Approximate values: calculated results with some random noise added.

Approximate HSE06 puts the binding energy (positive if they attract) (between neutral defects) for C on O's site next to N on O's site in α-Al2O3 (R-3c) at about 2.2 eV.
For the transition level above valence band (-1/-2) for the Sn-C pair (Sn_C–C_i) in diamond (C) (remark: Sn_C–C_i(-1) may not be converged; Sn_C–C_i(-2) may not be converged), the approximate HSE06 value is 5.06 eV.
The unrelaxed work of separation obtained with approximate r2SCAN for the a-SiO2–Bi3Ir interface (remark: a learned potential made the glass) is about 0.1 J/m².
Method: approximate r²SCAN (VASP, relaxed); property: shift of the electron barrier; structure: the B-for-Si substitution at plane 3, site 4 (4-fold coordinated by Si) in a-Zr0.50Si0.50-on-Si contact sample 1; value: 0.52 eV.
Using approximate HSE06, we find that the binding energy (positive if they attract) (between neutral defects) for a boron–nitrogen divacancy (V_B–V_N) in cubic BN (F-43m, no. 216) (remark: v_N can rearrange into a lower defect) is 5.41 eV.
Modelling BN on WTeSe with approximate r²SCAN+rVV10 with HSE06 band edges, one finds that the electron barrier from the lower sheet into the upper is about 2.53 eV.
In this work, the lowest energy found relative to the nearest pair (charge -1, 4.11 Å apart) for Al on In's site next to N on O's site in bixbyite In2O3 (Ia-3) at the approximate r2SCAN level is about -0.30 eV.
